| Crystal | Functional | Remark | Valence-band edge of Mg0.375Cd0.125Zn0.5O above that of Mg0.125Zn0.875O [eV] |
|---|---|---|---|
| junction between Mg0.375Cd0.125Zn0.5O and Mg0.125Zn0.875O, (0001) orientation, at the in-plane lattice constant of GaN | ML-HSE06 + SOC | this method failed a lab check | -0.21 |